Estimates from a network trained on simulations for materials that may not exist (not first-principles results):

Sn on an a-HfSiO4 substrate by ML-r²SCAN (remark: a learned potential made the glass; this method failed a lab check) -> eWF 4.39 eV